A fitted model's guesses for possibly hypothetical materials (not simulated directly).

Calculations on the interface between Y5Sn3 and GaN (10-10) with ML-r²SCAN yield an interfacial energy γ of 0.04 J m-2.

Calculations on Hf5Si3 on Si(001), with segregated Ge with ML-r²SCAN yield an interfacial energy γ of 1.02 J m-2.